Machine-learning estimates, not calculations

| Formula | Symmetry | Case | Functional | Remark | Result |
|---|---|---|---|---|---|
| beta-Si3N4 | P63/m | Mg on Si's site next to interstitial Mn | estimated HSE06 | shallow levels aren't counted | trap level Et − Ev (+2/+1) 0.44 eV |
| wurtzite BeO | P63mc, hexagonal | interstitial vanadium diffusion, 5+ charge state | estimated r2SCAN | - | migration barrier 2.86 eV |